Machine-learning estimates, not calculations

- Fm-3m HoS(100) on Fd-3m HfMo2(111): estimated r2SCAN+rVV10 work of interfacial separation 2.52 J/m²
- P4/nmm LaCuOS(102)/Pca2$_1$ PtGeSe(010) junction: estimated r2SCAN+rVV10 work of interfacial separation 0.62 J/m²